Properties predicted by machine learning for materials that may not exist (not first-principles results)

GaSeO3 (space group I41/a) by ML-r2SCAN meta-GGA (remark: without LO-TO splitting) -> highest-frequency Γ mode without LO–TO splitting 870 cm-1
Y3GeIr2Al3 (space group P-62m) by ML-r2SCAN meta-GGA -> G-modulus 50 GPa
IrAu/a-Al2O3 gate stack by ML-r2SCAN meta-GGA (remark: a learned potential made the glass) -> work per unit area to separate the interface without relaxation 0.61 J/m²
Si0.90625Ge0.0625Sn0.03125/Si interface on a (001) Si0.75Ge0.25 substrate by ML-HSE06 + SOC (remark: this method failed a lab check) -> CBM of Si relative to Si0.90625Ge0.0625Sn0.03125 -0.12 eV